ML estimates for known or invented materials (not first-principles results)

1L-BiOBr contacted by Bi(0001) by ML-r2SCAN+rVV10 => unrelaxed separation energy per unit area 0.27 J/m2
amorphous Se₅₅Sb₃₈Ge₇ by ML-r2SCAN+D3 (remark: a learned potential made the glass) => formation energy -0.15 eV/atom
AlLi₂HO₂ (P-1, No. 2), single H ↔ Al site swap, charge: 0 by ML-r2SCAN meta-GGA => close anti-site pair energy 4.46 eV
SrGeN2 (F222), Lu on Sr's site by ML-DD-RSH-CAM (remark: further charges may be stable) => (0/-1) CTL above the VBM 3.80 eV